Estimates, from a fitted model

For each compound: ML-estimated band gap [eV]; ML-estimated thermal conductivity k [W/(m K)]; ML-estimated formation enthalpy [eV/atom]; ML-estimated volume per atom [Å³ per atom]
KSbSe₂S₆: 2.0 0.9 -0.36 27
Y₀.₈₅Sm₀.₁₅TiO₃ (Pnma): 1.2 2.7 -3.58 11.7
Cs₀.₇₄Rb₀.₂₆SnI₃: 1.4 0.30 -1.01 45
NbHoRe₂O₈: 1.1 2.4 -2.49 11.9
BaCa₀.₈Mg₀.₂F₄: 10.0 1.9 -4.17 15.6
ZnO₀.₈N₀.₂: 2.7 12 -1.41 12.2
Ce₀.₇₇Eu₀.₂₃O₁.₉₂₅: 3.0 6.0 -3.72 13.5
Si₃S₁₁Pb₅: 2.4 0.73 -0.68 24
LaBa₄B₃Se₁₀: 2.4 0.66 -1.48 28
Sb₁.₉₂Cu₀.₀₈S₃: 1.5 1.1 -0.28 24
LaAgGeS4: 2.8 0.8 -1.17 23
Ga0.87Fe1.13O3: 2.2 9 -1.93 10.4
La3AgGeS7: 2.6 1.0 -1.74 23
Cs₂Rb₂PtI₈Cl₄: 1.4 0.34 -1.06 40
Tl₂Sn₀.₈Si₀.₂As₂Se₆ (P3̄): 1.2 0.45 -0.30 28
Ba₂Nb₄Se₃O₁₈: 3.5 1.5 -2.34 15.0